Properties predicted by machine learning for real and hypothetical materials (not simulated directly):

ML-r²SCAN run on zirconium [P6/mmm], dilute Au dopant finished: heat of solution with respect to the pure elemental solute = -0.76 eV